Machine-learning estimates, not calculations

formula  theory  remark  work of separation [J/m²]
WB2(0001) on ZrGe(001)  ML-predicted r2SCAN+rVV10  -  3.9
NaHoS2(0001) on RbTmO2(0001)  ML-predicted r2SCAN+rVV10  -  1
VH2(111) on PtTe(0001)  ML-predicted r2SCAN+rVV10  -  0.9
YCuS2(100) on SiSe2(010)  ML-predicted r2SCAN+rVV10  -  0.3
ZrPtGe(001) on NdSb(100)  ML-predicted r2SCAN+rVV10  -  1.9
NaI(110) on tetragonal HfO2(100)  ML-predicted r2SCAN+rVV10  -  0.7
YB2(11-20) on NbB(001)  ML-predicted r2SCAN+rVV10  -  3.6
Y2C3(110) on PdGa(100)  ML-predicted r2SCAN+rVV10  -  2.3
In(110) on TiSe(10-10)  ML-predicted r2SCAN+rVV10  -  0.9
HfN(100) on MnGa(001)  ML-predicted r2SCAN+rVV10  -  2.6
SrGa4(112) on HfSiS(001)  ML-predicted r2SCAN+rVV10  -  0.5
Hf(0001)/Zr-terminated SrZrO3(101) (orthorhombic perovskite type)  ML-predicted r2SCAN+rVV10  this method failed a lab check: a work of adhesion's change between two substrates  2
Yb(100) on hexagonal BN(0001)  ML-predicted r2SCAN+rVV10  this method failed a lab check: work of separation  0.6
In(110) on BaMg2Sb2(0001)  ML-predicted r2SCAN+rVV10  this method failed a lab check: work of separation  0.7
R-3m RbLuS2(0001) on P-3m1 MgBr2(0001)  ML-predicted r2SCAN+rVV10  -  0.2
Cr3Si(100) on TaIr3(100)  ML-predicted r2SCAN+rVV10  -  5.2
SrSn2As2(0001) on AgInSe2(101)  ML-predicted r2SCAN+rVV10  this method failed a lab check: work of separation  0.4
PaAs(100) on SrTiO3(100)  ML-predicted r2SCAN+rVV10  this method failed a lab check: work of separation  2.4
Cu3NbSe4(110) on Bi2S3(100)  ML-predicted r2SCAN+rVV10  -  0.5
WSi2(110) on NbC(100)  ML-predicted r2SCAN+rVV10  -  2.5
CrSb(10-10) on Fe3Si(110)  ML-predicted r2SCAN+rVV10  -  2.8
Hf(10-11) on PdCoO2(01-12)  ML-predicted r2SCAN+rVV10  -  4.4
LaGa2(10-11) on SiO2(100) (P41212)  ML-predicted r2SCAN+rVV10  this method failed a lab check: work of separation  2.3
Mo(111) on hexagonal ZnS(0001)B  ML-predicted r2SCAN+rVV10  this method failed a lab check: work of separation  2.3